# Learned estimates of DFT results for known or invented materials

With ML-r2SCAN+rVV10, we obtain for the (20-1) Cs2SnSe3 surface (space group C2/m, #12) (from the bulk band edges) an ionization potential of 4.53 eV.
Calculations on the (0001) surface of Cu4I3BrO14 (space group P312) (from the bulk band edges) with ML-DFT (r2SCAN) yield an ionization potential of 6.51 eV.
Calculations on the (1-11) MnCr2VO6 surface (space group P1, #1) (from the bulk band edges) with ML-r2SCAN+U yield an ionization potential of 5.44 eV.
With ML-DFT (r2SCAN), we obtain for the (20-21) CaB2TeO6 surface (space group P32, #145) (from the bulk band edges) an ionization potential of 6.72 eV.
With ML-DFT (r2SCAN), we obtain for the (001) Cd7In17AsSe9S22 surface (space group P-1, #2) (from the bulk band edges) an ionization potential of 6.13 eV.
Calculations on the (100) surface of Ba4Ca(CN2)4F2 (space group P21/c) (from the bulk band edges) with ML-hybrid DFT (HSE06) yield an ionization potential of 6.11 eV.
Calculations on the (010) surface of HfH4 (space group P2/c) (from the bulk band edges) with ML-r2SCAN+rVV10 yield an ionization potential of 5.73 eV.
With ML-DFT (r2SCAN), we obtain for the (012) surface of BaCo(SeO3)2 (space group Pnma) (from the bulk band edges) an ionization potential of 5.75 eV.
With ML-hybrid DFT (HSE06), we obtain for the (112) Y3InTe6 surface (space group I41/amd, #141) (from the bulk band edges) an ionization potential of 5.56 eV.
With ML-hybrid DFT (HSE06), we obtain for the (20-1) CsKCrO4 surface (space group P21/m, #11) (from the bulk band edges) an ionization potential of 6.61 eV.
Calculations on the (011) Ge(TeO3)2 surface (space group P21/c, #14) (from the bulk band edges) with ML-DFT (r2SCAN) yield an ionization potential of 7.07 eV.
With ML-hybrid DFT (HSE06), we obtain for the (10-14) CaTiO2 surface (space group R-3m, #166) (from the bulk band edges) an ionization potential of 2.13 eV.
With ML-r2SCAN+rVV10, we obtain for the (010) surface of Cd3SeS2 (space group Cc) (from the bulk band edges) an ionization potential of 6.20 eV.
Calculations on the (100) surface of ReO2F3 (space group Cmce) (from the bulk band edges) with ML-DFT (r2SCAN) yield an ionization potential of 9.55 eV.
Calculations on the (100) AgGa2AsTe2 surface (space group I-4m2, #119) (from the bulk band edges) with ML-r2SCAN+rVV10 yield an ionization potential of 4.80 eV.
With ML-r2SCAN+U, we obtain for the (010) FeAlV2O8 surface (space group C2/m, #12) (from the bulk band edges) an ionization potential of 8.56 eV.
Calculations on the (10-11) KNaCu6S4 surface (space group P3, #143) (from the bulk band edges) with ML-hybrid DFT (HSE06) yield an ionization potential of 4.69 eV.
Calculations on the (102) La4O4BrCl3 surface (space group P4mm, #99) (from the bulk band edges) with ML-hybrid DFT (HSE06) yield an ionization potential of 6.78 eV.
With ML-r2SCAN+rVV10, we obtain for the (010) surface of Cs2Gd4Cu4S9 (space group P21/c) (from the bulk band edges) an ionization potential of 3.89 eV.
With ML-r2SCAN+U, we obtain for the (100) RbCoNb2O7 surface (space group P2/c, #13) (from the bulk band edges) an ionization potential of 4.02 eV.
Calculations on the (100) CsLi6(BO3)2F surface (space group Pnma, #62) (from the bulk band edges) with ML-DFT (r2SCAN) yield an ionization potential of 4.80 eV.
With ML-hybrid DFT (HSE06), we obtain for the (100) KCrO3Br surface (space group P21/c, #14) (from the bulk band edges) an ionization potential of 7.98 eV.
Calculations on the (211) In27SbP26 surface (space group F-43m, #216) (from the bulk band edges) with ML-hybrid DFT (HSE06) yield an ionization potential of 5.29 eV.
With ML-DFT (r2SCAN), we obtain for the (201) Y2SnS5 surface (space group Pbam, #55) (from the bulk band edges) an ionization potential of 5.59 eV.